Learned estimates of DFT results for possibly hypothetical materials (not simulated directly)

monoclinic XeF$_4$(10$\bar{2}$) on rhombohedral Bi$_2$Se$_3$(0001) by ML-r2SCAN+rVV10 (remark: this method failed a lab check) → separation work 0.14 J m⁻²
Pm-3m ScAl3(110) on P63/mmc GaSe(0001) by ML-r2SCAN+rVV10 (remark: this method failed a lab check) → separation work 0.57 J m⁻²
cubic BaTe(100) on cubic GaAs(111)B, coincidence cell 2 by ML-r2SCAN+rVV10 (remark: this method failed a lab check) → separation work 0.63 J m⁻²
Fm-3m LaTe(100) on I41/amd ZrSiO4(110) by ML-r2SCAN+rVV10 (remark: this method failed a lab check) → separation work 0.77 J m⁻²